Estimated by a model fitted to DFT

Task: estimate the estimated HSE06 result for the Cu_Ce-H_i complex in ceria (CeO2) in Fm-3m.
Answer: fixed-charge binding energy (q = -1) 1.23 eV

Q: What does ML-predicted HSE06 give for interstitial Be next to interstitial H in α-Al2O3?
A: The binding energy of the pair in charge state +1 is 2.78 eV.

Task: estimate the surrogate HSE06 result for In substituting for Hf with Li occupying one Hf site as its nearest neighbour in monoclinic HfO2.
Answer: E_B (neutral) 1.01 eV

Q: What does ML-predicted HSE06 give for a vacancy on the Si sublattice next to Cd substituting for Si in β-Si3N4 (remark: shallow levels aren't counted)?
A: The energy of the -5/-6 transition above the valence band top is 4.12 eV.

Q: What does ML-predicted r2SCAN give for substitutional Co on the Si sublattice diffusing with a Si vacancy in TiSi2 in Fddd (C54)?
A: The energy barrier for diffusion (excluding formation) is 1.28 eV.

Task: estimate the ML-HSE06 result for Li on Ga's site next to interstitial O in beta-Ga2O3 in C2/m.
Answer: binding energy of the neutral pair 2.1 eV

Q: What does surrogate HSE06 give for Cl on the Sb sublattice with a single O interstitial as its nearest neighbour in zinc-blende GaSb?
A: The charge-conserving binding energy for Cl_Sb(+2) + O_i(0) → Cl_Sb–O_i(+2) is 0.51 eV.

Q: What does surrogate HSE06 give for a complex of Li at an In site and a Cr atom at an interstitial site in zinc-blende InP in F-43m?
A: The energy lowering upon pairing, Li_In(-2) + Cr_i(+2) → Li_In–Cr_i(0) is 2.01 eV.

Q: What does ML-estimated HSE06 give for the nearest-neighbour pair of the Fe interstitial and substitutional Na on the Zn site in wurtzite ZnO?
A: The binding energy of the neutral pair is 3.32 eV.

Task: estimate the ML-predicted HSE06 result for a single Co interstitial next to the Lu-on-Sc substitution in bixbyite Sc2O3.
Answer: stabilization energy of the pair in Lu_Sc(0) + Co_i(+2) → Lu_Sc–Co_i(+2) 0.02 eV

Task: estimate the ML-r2SCAN result for diffusing As interstitials in charge state 0 in silicon.
Answer: migration barrier 0.34 eV

Q: What does ML-predicted HSE06 give for Re on the W site paired with a Cu_i interstitial in tungstenite (WS2) in P63/mmc?
A: The energy gain upon Re_W(0) + Cu_i(+1) → Re_W–Cu_i(+1) is 0.13 eV.

Q: What does ML-predicted HSE06 give for Ti on Y's site next to interstitial Mn in bixbyite Y2O3?
A: The energy released by the reaction Ti_Y(+1) + Mn_i(+3) → Ti_Y–Mn_i(+4) is -0.01 eV.

Task: estimate the ML-predicted HSE06 result for the 0 state of Ag_int in HfZrO4 in Pc (ordered ferroelectric).
Answer: activation energy for migration 1.17 eV

Task: estimate the ML-HSE06 result for the +2 state of the interstitial Sr atom in Y3Al5O12 in Ia-3d (garnet).
Answer: long-range migration barrier 1.05 eV

Task: estimate the ML-predicted HSE06 result for interstitial Cl beside P on the O site in argutite (GeO2).
Answer: association energy for P_O(+1) + Cl_i(+1) → P_O–Cl_i(+2) 0.96 eV

Q: What does surrogate r2SCAN give for interstitial Be atoms, q = +2 in CaF2 (fluorite-type)?
A: The energy barrier for diffusion (excluding formation) is 0.96 eV.

Task: estimate the ML-estimated HSE06 result for vacancy-mediated Li diffusion in YOF in R-3m (rhombohedral, on Y's site, paired with a vacancy of Y, charge -5).
Answer: migration enthalpy 2.34 eV

Q: What does surrogate DFT-HSE06 give for As on Zn's site next to interstitial vanadium (V, which isn't a vacancy) in zinc-blende ZnS in F-43m (remark: shallow levels aren't counted)?
A: The (+/0) defect level above the top of the valence band is 1.79 eV.

Q: What does ML-predicted HSE06 give for Be on C's site next to Sr on C's site in C in Fd-3m?
A: The binding energy (positive if they attract) (Be_C(-1) + Sr_C(0) → Be_C–Sr_C(-1)) is 5.51 eV.

Task: estimate the ML-HSE06 result for Sr on Zr's site next to Zr on O's site in monoclinic ZrO2 (remark: shallow levels aren't counted).
Answer: thermodynamic charge transition level (+2/0) from the valence band 3.47 eV

Task: estimate the ML-predicted HSE06 result for N in interstitial configuration carrying total charge +1 in SiO2 (α-quartz).
Answer: long-range migration barrier 1.61 eV

Q: What does ML-estimated HSE06 give for a complex of palladium replacing a carbon atom and a manganese atom at an interstitial site in 3C-SiC in F-43m?
A: The pair binding energy for a Fermi level at the conduction band's bottom is 1.82 eV.

Task: estimate the estimated HSE06 result for Mo substituting for W adjacent to Ga substituting for W in 2H-WSe2 (remark: shallow levels aren't counted).
Answer: 0/-1 level relative to the VBM 0.25 eV